These calculated values have been blurred a little, so none is exact

- zinc-blende SiGe (space group F-43m), P on the Si sublattice directly beside one C atom in place of a host Si atom, an ordered alloy: approximate HSE06 (remark: C_Si–P_Si(+1) can rearrange into a lower defect; C_Si(0) can rearrange into a lower defect; P_Si(+1) can rearrange into a lower defect) charge-neutral pair binding energy 0.51 eV